Surrogate-model predictions

compound, space group, case, theory, result
N2OSi2, Cmc21, Sr–I complex (SrSi–IO), surrogate hybrid DFT (HSE06), E_bind for I_O^- + Sr_Si^2- → (I_O–Sr_Si)^3- (energy released on pairing) 0.08 eV
GaN, -, S–La complex (SN–LaGa), ML-hybrid DFT (HSE06), E_bind for Fermi energy at mid-gap (energy released on pairing) -0.11 eV